# Predictions of a model fitted to DFT for materials that may not exist (not simulated directly)

We ran ML-r2SCAN+rVV10 with HSE06 band edges on Fm-3m GeTe(100) on Fd-3m MgAl2O4(110) and found that its valence offset (film less substrate) is 4.13 eV.

When P63mc BeO(10-10) on Fm-3m SrTe(100) is calculated with ML-r2SCAN+rVV10 with HSE06 band edges, the valence offset (film less substrate) is -3.77 eV.

We ran ML-r2SCAN+rVV10 with HSE06 band edges on the SrTiN2 (001) (P4/nmm)/CsF (100) (Fm-3m) heterointerface and found that its valence offset (film less substrate) is 5.09 eV.

We ran ML-r2SCAN+rVV10 with HSE06 band edges on the SiC (110) (F-43m)/InN (10-10) (P6_3mc) heterointerface and found that its valence offset (film less substrate) is 0.05 eV.

We ran ML-r2SCAN+rVV10 with HSE06 band edges on the SrMg2As2 (0001) (P-3m1)/PbSe (100) (Fm-3m) heterointerface and found that its valence offset (film less substrate) is -0.09 eV.

When the BaBr2 (100) (Pnma)/LiH (100) (Fm-3m) heterointerface is calculated with ML-r2SCAN+rVV10 with HSE06 band edges, the valence offset (film less substrate) is -2.71 eV.

We ran ML-r2SCAN+rVV10 with HSE06 band edges on the YCuS2 (100) (Pnma)/BaSnO3 (110) (Pm-3m) heterointerface and found that its valence offset (film less substrate) is 2.49 eV.

When Amm2 BaTiO3(100) on C2/m Lu2Si2O7(110) is calculated with ML-r2SCAN+rVV10 with HSE06 band edges, the valence offset (film less substrate) is 0.68 eV.

When P63mc InN(10-10) on P-421m AgYTe2(001) is calculated with ML-r2SCAN+rVV10 with HSE06 band edges, the valence offset (film less substrate) is -0.97 eV.

We ran ML-r2SCAN+rVV10 with HSE06 band edges on P4/nmm BaHI(001) on R-3c MgHfO3(10-14) and found that its valence offset (film less substrate) is 1.97 eV.

We ran ML-r2SCAN+rVV10 with HSE06 band edges on P4/nmm SnO(001) on F-43m NbRuSb(110), fit 2 and found that its valence offset (film less substrate) is 0.19 eV.

When the GaPO4 (0001) (P3_121)/MgF2 (100) (P4_2/mnm) heterointerface is calculated with ML-r2SCAN+rVV10 with HSE06 band edges, the valence offset (film less substrate) is 2.15 eV.

We ran ML-r2SCAN+rVV10 with HSE06 band edges on the TeO2 (101) (P4_12_12)/ZnSiO3 (110) (C2/c) heterointerface and found that its valence offset (film less substrate) is 1.10 eV.

We ran ML-r2SCAN+rVV10 with HSE06 band edges on the CaZn2P2 (0001) (P-3m1)/AlSb (110) (F-43m) heterointerface and found that its valence offset (film less substrate) is 0.00 eV.

When the Ag2BaGeS4 (100) (I-42m)/TiO2 (110) (P4_2/mnm) heterointerface is calculated with ML-r2SCAN+rVV10 with HSE06 band edges, the valence offset (film less substrate) is 2.58 eV.

We ran ML-r2SCAN+rVV10 with HSE06 band edges on the SrWO4 (112) (I4_1/a)/LaNbO4 (110) (C2/c) heterointerface and found that its valence offset (film less substrate) is -1.01 eV.